Calculated results with some random noise added

Task: estimate the approximate HSE06 result for substitutional C on the O site in the first coordination shell of the Y_Hf substitutional defect in polar orthorhombic HfO2 [Pca21].
Answer: binding energy associated with C_O(-1) + Y_Hf(-1) → C_O–Y_Hf(-2) -0.14 eV